ML estimates (not first-principles results):

Calculations on Mo2 N10 Y4 Zn3 (Ama2) with ML-r2SCAN meta-GGA yield an electron polaron binding energy of 106 meV.

Calculations on O8 Si3 Zn2 (C2/m) (at a temperature of 300 K) with ML-r2SCAN meta-GGA yield a lattice thermal diffusivity of 4.3 mm²/s.

Calculations on Fe1 Ga1 Mo3 O13 (P-1) with ML-r2SCAN meta-GGA yield a band gap pressure coefficient of -3 meV/GPa.

Calculations on CaRhB4 (Cmmm) with ML-r2SCAN meta-GGA yield a volume-normalized absorption cross section of a small nanosphere in water (700–1350 nm) of 5.30 μm²/μm³.